Rough figures, taken from calculations and perturbed at random

Q: What does approximate HSE06 give for C on N's site next to Mg on Si's site in β-Si3N4 [P63/m] (remark: C_N–Mg_Si can rearrange into a lower defect)?
A: The binding energy for (C(N)-Mg(Si))¹⁻ from C(N)⁰ + Mg(Si)¹⁻ (positive means attraction) is 0.82 eV.

Q: What does approximate HSE06 give for Al on Si's site next to P on Si's site in HfSiO4 [I41/amd] (remark: Al_Si–P_Si(-2) has rearranged away from the named sites; Al_Si–P_Si(-4) has rearranged away from the named sites; some electrons of Al_Si–P_Si(-4) may be the host's own)?
A: The (4-/2-) transition level above the valence band is 6.71 eV.